Approximate values from a learned model for real and hypothetical materials (not first-principles results)

[ML-r2SCAN+rVV10] amorphous Ge17P7Se31Te45 (remark: a learned potential made the glass): Young's modulus = 17.1 GPa
[ML-DFT-HSE06] Zn2HfSiAs4 (space group I-42m): estimated energy band gap = 1.20 eV
[an ML model of a dielectric-dependent hybrid with spin–orbit coupling] β-Al0.25In0.25Ga1.5O3/β-AlGaO3 interface (substrate: β-Al1.25Ga0.75O3(−201)) (remark: this method failed a lab check): valence band discontinuity ΔEv (positive if higher in β-Al0.25In0.25Ga1.5O3) = 0.39 eV
[ML-RPBE] AgLu2SbS2 (13-3) (space group Cc): RPBE ΔE_ads(*H) = 0.31 eV